Surrogate-model predictions

β-gallium oxide, migration of the P_O–v_O pair, q = -1
functional: surrogate r2SCAN meta-GGA
migration barrier: 3.77 eV

Si (Fd-3m), Ga migration by the interstitial mechanism, diamond-cubic, charge +3
functional: ML-estimated r2SCAN meta-GGA
migration barrier: 1.14 eV

bixbyite indium oxide, Ge_i diffusion, q = 0
functional: ML-estimated r2SCAN meta-GGA
migration barrier: 1.08 eV

diamond-cubic carbon, Sr_i diffusion, q = +2
functional: estimated r2SCAN meta-GGA
migration barrier: 2.76 eV

cuprite cuprous oxide, I_i diffusion, q = +1
functional: ML-HSE06 hybrid DFT
migration barrier: 0.48 eV

zincblende gallium arsenide, Mn_i diffusion, q = 0
functional: estimated r2SCAN meta-GGA
migration barrier: 0.41 eV

YF3 (Pnma), Hf migration by the interstitial mechanism, orthorhombic, charge +4
functional: ML-predicted r2SCAN meta-GGA
migration barrier: 2.39 eV

zircon-type ZrSiO4, Sb_i diffusion, q = 0
functional: ML-HSE06 hybrid DFT
migration barrier: 0.37 eV

polar orthorhombic hafnium oxide, migration of the Cu_Hf–v_Hf pair, q = -6
functional: ML-r2SCAN meta-GGA
migration barrier: 2.29 eV

La2O3 (P-3m1), Ta migration by the interstitial mechanism, hexagonal, charge +5
functional: ML-estimated r2SCAN meta-GGA
migration barrier: 1.94 eV

SiO2 (P3221), Br migration by the interstitial mechanism, α-quartz, charge +3
functional: surrogate r2SCAN meta-GGA
migration barrier: 0.93 eV

bulk 2H-molybdenum disulfide, Si_i diffusion, q = -2
functional: ML-predicted HSE06 hybrid DFT
migration barrier: 1.17 eV

fcc aluminum, O_i diffusion
functional: surrogate r2SCAN meta-GGA
migration barrier: 0.85 eV

zincblende gallium phosphide, S_i diffusion, q = +2
functional: ML-HSE06 hybrid DFT
migration barrier: 1.51 eV

rocksalt magnesium oxide, Cd_i diffusion, q = +2
functional: ML-estimated r2SCAN meta-GGA
migration barrier: 0.96 eV

rhombohedral lithium tantalate, Al_i diffusion, q = +1
functional: ML-estimated HSE06 hybrid DFT
migration barrier: 1.46 eV

SiC (F-43m), Ru migration by the vacancy mechanism, 3C, on Si's site, paired with a vacancy of Si, charge -1
functional: ML-HSE06 hybrid DFT
migration barrier: 4.2 eV

zincblende indium phosphide, Mo_i diffusion, q = +1
functional: estimated r2SCAN meta-GGA
migration barrier: 0.98 eV

Si2N2O (Cmc21), I migration by the interstitial mechanism, orthorhombic, charge -1
functional: surrogate r2SCAN meta-GGA
migration barrier: 0.69 eV

fluorite-type calcium fluoride, As_i diffusion, q = +3
functional: ML-HSE06 hybrid DFT
migration barrier: 1.99 eV

rocksalt titanium carbide, migration of the As_Ti–v_Ti pair
functional: estimated r2SCAN meta-GGA
migration barrier: 4.77 eV

tetragonal zirconia, migration of the Ti_Zr–v_Zr pair, q = -4
functional: estimated HSE06 hybrid DFT
migration barrier: 2.93 eV

tetragonal strontium titanate, Ni_i diffusion, q = +2
functional: ML-predicted r2SCAN meta-GGA
migration barrier: 1.94 eV

bixbyite yttrium oxide, S_i diffusion, q = 0
functional: surrogate r2SCAN meta-GGA
migration barrier: 1.25 eV

β-silicon nitride, As_i diffusion, q = 0
functional: surrogate r2SCAN meta-GGA
migration barrier: 0.27 eV

zincblende zinc telluride, migration of the Fe_Zn–v_Zn pair, q = -1
functional: ML-r2SCAN meta-GGA
migration barrier: 1.35 eV

BN (P63/mmc), Cl migration by the vacancy mechanism, hexagonal, on N's site, paired with a vacancy of N, charge -1
functional: surrogate r2SCAN meta-GGA
migration barrier: 5.65 eV

wurtzite zinc oxide, As_i diffusion, q = +5
functional: ML-r2SCAN meta-GGA
migration barrier: 1.76 eV

rocksalt tantalum carbide, migration of the Si_C–v_C pair
functional: estimated r2SCAN meta-GGA
migration barrier: 4.07 eV

HfSiO4 (I41/amd), Mo migration by the interstitial mechanism, zircon-type, charge +3
functional: surrogate r2SCAN meta-GGA
migration barrier: 1.08 eV

wurtzite aluminum nitride, As_i diffusion, q = 0
functional: surrogate r2SCAN meta-GGA
migration barrier: 1.18 eV

garnet YAG, migration of the S_O–v_O pair, q = 0
functional: estimated r2SCAN meta-GGA
migration barrier: 3.43 eV